ML estimates for materials that may not exist (not calculations).

Q: What does ML-DFT-r2SCAN give for K6Si9Pb3Se8O42 [P63/m]?
A: The estimated Eg is 4.49 eV.

Task: estimate the ML-DFT-r2SCAN result for amorphous Zn38In28Si19Sn15 oxide (remark: a learned potential made the glass).
Answer: static relative permittivity εr 12.4

Task: estimate the ML-r2SCAN with HSE06 band edges result for bromine incorporated on the oxygen sublattice in ZnGa3ON3 [P1] (remark: further charges may be stable).
Answer: (+/0) donor level above the valence band 2.57 eV

Q: What does ML-r2SCAN+rVV10 give for a rhombohedral RbHoO2(0001)/zircon-type CaCrO4(110) junction (remark: this method failed a lab check)?
A: The work of separation (WoS) is 0.51 J m-2.

Q: What does ML-DFT-r2SCAN give for a crystalline WYN2 gate on a-HfO2 (remark: a learned potential made the glass; this method failed a lab check)?
A: The gate electrode EWF is 3.69 eV.

Q: What does an ML model of a dielectric-dependent hybrid + SOC give for AgSbO3/Ba0.5Sr0.5Sn0.25Ti0.75O3 on Sr0.5Pb0.5TiO3(001) (remark: this method failed a lab check)?
A: The band offset CBM(Ba0.5Sr0.5Sn0.25Ti0.75O3) − CBM(AgSbO3) is 2.10 eV.

Task: estimate the ML-DFT-r2SCAN result for the Ag-Au-Be-Sn compound Ag7Au2Be2Sn [Imm2].
Answer: free-carrier plasma frequency 5.78 eV

Task: estimate the ML-r2SCAN+rVV10 result for amorphous 69.5In2O3·30.5TiO2 (remark: a learned potential made the glass).
Answer: E-modulus 109 GPa

Q: What does ML-DFT-r2SCAN give for an amorphous SiO2/HfO2 stack with an oxide layer whose cations are 50% germanium and 50% lithium at a combined areal density of 3.6×10¹⁴ cm⁻² (remark: a learned potential made the glass; this method failed a lab check; the HfO2 is largely crystalline)?
A: The ΔVT is -0.546 V.

Q: What does an ML model of a dielectric-dependent hybrid + SOC give for the BaSnO3/SrHfO3 heterojunction, strained to LaScO3 (001) (remark: this method failed a lab check)?
A: The band offset VBM(BaSnO3) − VBM(SrHfO3) is -0.12 eV.

Task: estimate the ML-DFT-r2SCAN result for Al and Y on each other's sites in YAl3N4 [Pm] (charge: 0).
Answer: formation energy of a pair of neighbouring anti-site defects -1.10 eV

Q: What does ML-r2SCAN+rVV10 with HSE06 band edges give for monoclinic In2Ge2O7(010) with a monoclinic Nb2Se3(10-1) overlayer (remark: this method failed a lab check)?
A: The electron injection barrier is 0.74 eV.

Task: estimate the ML model of a dielectric-dependent hybrid + SOC result for KTa0.5Nb0.5O3/NaTa0.5Sb0.5O3 on AgNbO3(001) (remark: this method failed a lab check).
Answer: band offset CBM(NaTa0.5Sb0.5O3) − CBM(KTa0.5Nb0.5O3) 1.37 eV

Q: What does ML-DFT-r2SCAN give for LiLaYTaO6 [Pc]?
A: The average electron effective mass is 3.8 m0.

Q: What does ML-r2SCAN+rVV10 give for a monoclinic Pb2O3(100)/cubic CdTe(110) junction (remark: this method failed a lab check)?
A: The work of separation (WoS) is 0.48 J m-2.

Q: What does ML-HSE06 + SOC give for the In0.9375Ga0.0625As0.5P0.4375Sb0.0625/InxAl1−xP (x = 0.5) heterojunction, strained to GaSb (001) (remark: this method failed a lab check)?
A: The band offset VBM(In0.9375Ga0.0625As0.5P0.4375Sb0.0625) − VBM(In0.5Al0.5P) is 0.28 eV.